ML estimates for possibly hypothetical materials (not calculations).

MnGeSi4O10 (P4/ncc) was studied in ML-r²SCAN, where its conduction-band effective mass equals 0.9 m₀.

Within ML-r²SCAN, largely disordered ScSr on amorphous ZrO2 with 2 O/nm² between them (remark: a learned potential made the glass) is found to have a rigid work of separation of 4.4 J/m².

Within ML-r2SCAN+rVV10 with HSE06 band edges, Cu(001) in contact with TiO2-terminated cubic perovskite-type BaTiO3(001) is found to have a barrier height ΦBn of 0.0 eV.

Within ML-r²SCAN, Na2Te2 (Immm) is found to have an estimated bandgap of 0.2 eV.

a Zr2Cu/N-terminated diamond(001) Schottky contact was studied in ML-r2SCAN with HSE06 band edges (remark: this method failed a lab check), where its barrier height ΦBn equals 3.6 eV.

Mg(ClO3)2·H2O(100) surface (P21/c) was studied in ML-r²SCAN, where its E_surf equals 0.2 J/m².

Within ML-r2SCAN+rVV10 with HSE06 band edges, the orthorhombic Ba3P4(110)/tetragonal ZrO2(100) heterojunction is found to have a valence band offset Ev(Ba3P4) − Ev(ZrO2) of 3.4 eV.

K2SrLaGe2 (P-4m2) was studied in ML-r2SCAN+rVV10, where its estimated bandgap equals 0.0 eV.

Pd2As2O7 (C2/m) was studied in ML-r2SCAN, averaged at 300 K, over all directions, where its mean hole effective mass mh* equals 5 m₀.

Within ML-r²SCAN, CsNdP4O12 (P21/c) is found to have a conduction-band effective mass of 0.5 m₀.

amorphous SiO2/HfO2 with an oxide layer of Gd was studied in ML-r²SCAN (remark: a learned potential made the glass; this method failed a lab check; the HfO2 is largely crystalline), where its gate threshold voltage shift equals -0.45 V.

the β-(Al0.25Ga0.75)2O3/β-(In0.25Ga0.75)2O3 heterojunction on a (010) β-Ga2O3 substrate was studied in an ML model of a dielectric-dependent hybrid with spin–orbit coupling (remark: this method failed a lab check), where its valence band offset Ev(β-Al0.5Ga1.5O3) − Ev(β-In0.5Ga1.5O3) equals 0.0 eV.

SrGa2As2O7 (R32) (temperature: 300 K) was studied in ML-r²SCAN, where its isotopically pure lattice thermal conductivity equals 2.5 W/m·K.

Within ML-r2SCAN+rVV10, the (010) surface of PO(OH) (Cmc21) is found to have an ionization potential (IP) of 7.4 eV.

β-Al0.75In0.25GaO3/β-Al1.5Ga0.5O3 on β-Al0.5In0.25Ga1.25O3(001) was studied in an ML model of a dielectric-dependent hybrid with spin–orbit coupling (remark: this method failed a lab check), where its conduction band offset Ec(β-Al1.5Ga0.5O3) − Ec(β-Al0.75In0.25GaO3) equals 0.8 eV.

Within ML-r2SCAN+rVV10, a neutral boron vacancy in Ag2InBTe4 (I-4) (B-rich chemical potentials) is found to have an energy of formation of 0.7 eV.

Within ML-HSE06 with spin–orbit coupling, the InGaP (In fraction 0.75)/AlAsSb (Sb fraction 0.8125) heterojunction on a (001) InAs substrate (remark: this method failed a lab check) is found to have a conduction band offset Ec(AlAs0.1875Sb0.8125) − Ec(In0.75Ga0.25P) of 0.9 eV.

a Sc5Si3/InAlP2(001) Schottky contact was studied in ML-r²SCAN, where its interfacial energy equals -0.6 J/m².

GePu2O4 (I4/mmm) was studied in ML-r2SCAN+U, where its heat of formation equals -2.8 eV atom⁻¹.

the Zn0.4375Cd0.5Mg0.0625S0.125Te0.875/AlGaSb (Al fraction 0.4375) heterojunction on a (110) GaSb substrate was studied in ML-HSE06 with spin–orbit coupling (remark: this method failed a lab check), where its conduction band offset Ec(Al0.4375Ga0.5625Sb) − Ec(Zn0.4375Cd0.5Mg0.0625S0.125Te0.875) equals 0.3 eV.

Within ML-r2SCAN+rVV10, Pd(001) on B-ended Ta2B(001) (CuAl2 structure) (remark: this method failed a lab check) is found to have a W_sep of 4.9 J/m².

Within ML-r²SCAN, Al2O3 with a Zn3Nb overlayer (remark: a learned potential made the glass; this method failed a lab check) is found to have an EWF of 3.9 eV.

Within ML-r2SCAN+rVV10 with HSE06 band edges, the cubic LiCl(100)/tetragonal Ba4As2O(001) heterojunction is found to have a valence band offset Ev(LiCl) − Ev(Ba4As2O) of -3.9 eV.

Within an ML model of the study of adsorption in HSE06 (starting from r2SCAN+rVV10's structures), LiIrAl2(111) surface (Fm-3m) is found to have a HSE06-calculated oxygen adsorption energy ΔE_O of -1.1 eV.